Estimated by a model fitted to DFT

Within estimated r2SCAN+rVV10, orthorhombic Y3Ge5 (001) on top of fcc Au (100) is found to have a work of separation per unit area of 2.58 J m⁻². TiN(001) on YSi(111) (CrB structure) was studied in estimated r2SCAN+rVV10 (remark: this method has passed no lab check, and failed one on pairs that react), where its interface separation energy equals 1.24 J m⁻².